# Estimates from a network trained on simulations (not first-principles results)

ML-r2SCAN+rVV10 gives a-Hf0.56Ca0.32Al0.12Ox (remark: a learned potential made the glass) a formation energy of -3.6 eV/atom.
ML-r2SCAN+rVV10 predicts that amorphous Si49Mg24Al14B13 oxide (remark: a learned potential made the glass) has a formation energy of -2.9 eV/atom.
ML-r2SCAN gives Co–Ta–B metallic glass (74 at.% Co, 15 at.% Ta and 11 at.% B) (remark: a learned potential made the glass) a formation energy of 0.0 eV/atom.
ML-r2SCAN+rVV10 predicts that amorphous S29As71 (remark: a learned potential made the glass) has a formation energy of 0.0 eV/atom.